Neural-network predictions for materials that may not exist (not simulated directly).

| crystal | space group | case | functional | remark | result |
|---|---|---|---|---|---|
| Ni4Pt6WAu | Cm | (010) surface | ML-r2SCAN | - | WF 5.11 eV |
| K13Cu15Te14 | P3 | H at an interstitial site | ML-r2SCAN+rVV10 with HSE06 band edges | further charges may be stable | acceptor level (0/-) above Ev 0.47 eV |
| Mg(10-10)/antimonene monolayer contact | - | - | ML-r2SCAN+rVV10 | - | energy per unit area to separate the interface into unrelaxed slabs 0.63 J m⁻² |
| P6/mmm LaCu2(10-11) on a P212121 Ag2GeO3(010) substrate | - | - | ML-r2SCAN+rVV10 with HSE06 band edges | this method failed a lab check | n-type Schottky barrier height -0.18 eV |
| YLaO3 | Pnma | Si replacing La | ML-HSE06 | further charges may be stable | donor level (+/0) above Ev 4.49 eV |
| 2L-Ta2MoS6 | - | - | ML-r2SCAN+rVV10 | this method failed a lab check | work of separation W_sep 0.368 J m⁻² |
| SrRh4Pd2(041) | Cmmm | - | ML-RPBE | - | ΔE_H (RPBE) -0.55 eV |
| lanthanum silicon aluminum oxynitride glass (La/(La+Si+Al) = 0.39, Al/(La+Si+Al) = 0.21, N/(N+O) = 0.11) | - | - | ML-r2SCAN | a learned potential made the glass | energy of formation -3.10 eV atom⁻¹ |
| Ba5Sr5V6O25 | Pm | temperature: 300 K | ML-r2SCAN | - | lattice contribution to thermal conductivity in the isotopically pure limit 0.82 W/(m K) |
| amorphous SiO2/HfO2 with an oxide layer of 50% V and 50% Y | - | - | ML-r2SCAN | a learned potential made the glass; this method failed a lab check; the HfO2 is largely crystalline | gate threshold voltage shift -0.237 V |
| Ni4Sb3As | P-6m2 | - | ML-r2SCAN | - | bulk modulus B 129 GPa |
| amorphous SiO2–HfO2 dielectric stack incorporating a layer of Te–Tc–O with cation fractions of 75% Te and 25% Tc | - | - | ML-r2SCAN | a learned potential made the glass; this method failed a lab check; the HfO2 is largely crystalline | gate threshold voltage shift -0.667 V |
| Ga2ZnFeO5 | Pmn21 | - | ML-r2SCAN+U | - | heat of formation -1.91 eV atom⁻¹ |
| CuNiO2 | Cmmm | - | ML-HSE06 | - | high-frequency dielectric constant ε∞ 5.66 |
| amorphous SiO2–HfO2 dielectric stack incorporating a layer of Mo–U–O with cation fractions of 75% Mo and 25% U | - | - | ML-r2SCAN | a learned potential made the glass; this method failed a lab check; the HfO2 is largely crystalline | gate threshold voltage shift -0.240 V |
| Pt2P(100) | Cmc21 | - | ML-r2SCAN | - | γ_surf 1.16 J m⁻² |
| MgAgAu2Zn2(0001) | P-3m1 | - | ML-r2SCAN | - | WF 4.17 eV |
| CdGe2O4(130) | C2221 | from the bulk band edges | ML-r2SCAN+U | - | VBM depth below vacuum 6.02 eV |
| Sc2HfC2Br | P63/mmc | - | ML-r2SCAN | - | bulk modulus B 125 GPa |
| Li3VO4 | I4/mmm | - | ML-r2SCAN | - | mh 1.65 m₀ |
| K0.5Na0.5SbO3/LaInO3 heterostructure on a (001) SrTiO3 substrate | - | - | an ML model of a dielectric-dependent hybrid + spin-orbit coupling | this method failed a lab check | electron barrier from the first layer into the second layer 3.50 eV |
| Ga0.43Bi0.36Ti0.21O1.6 glass | - | - | ML-r2SCAN+rVV10 | a learned potential made the glass | tensile modulus 73 GPa |
| TiSi | Fm-3m | (110) surface | an ML model of the study of adsorption in HSE06+D4 (starting from r2SCAN's structures) | - | O* adsorption energy ΔE_ads (hybrid DFT, HSE06+D4) -1.43 eV |
| La4Mg5Ge6(100) | Cmc21 | - | ML-RPBE | - | CO adsorption energy (RPBE) -0.92 eV |
| amorphous Zn0.8Nd0.2O1.1 on GaN | - | - | ML-r2SCAN with hybrid band edges | a learned potential made the glass; this method failed a lab check; 4f levels left out | electron barrier from the semiconductor into the insulator -0.24 eV |
| Ta(110)/WSi2N4 monolayer contact | - | - | ML-r2SCAN+rVV10 with HSE06 band edges | this method failed a lab check | n-type Schottky barrier height 1.29 eV |
| ZnSnO | Cm | (010) surface | ML-r2SCAN+rVV10 | - | WF 4.14 eV |
| MgGaCrO4 | P4122 | - | ML-r2SCAN+U | without LO-TO splitting | highest optical phonon frequency at Γ 718 cm-1 |
| Pb(111)/TiS3 monolayer contact | - | - | ML-r2SCAN+rVV10 with HSE06 band edges | this method failed a lab check | n-type Schottky barrier height 0.19 eV |
| Fm-3m Pd(100) on a P42/mnm TiO2(101) substrate | - | - | ML-r2SCAN+rVV10 with HSE06 band edges | this method failed a lab check | n-type Schottky barrier height 0.93 eV |
| P6/mmm HfB2(11-20) on top of C2/c SrSiO3(11-1) | - | - | ML-r2SCAN+rVV10 | this method failed a lab check | W_sep 1.32 J m⁻² |
| MoSi2(110)/MoSSe monolayer (Se side down) contact | - | - | ML-r2SCAN+rVV10 with HSE06 band edges | this method failed a lab check | n-type Schottky barrier height 0.65 eV |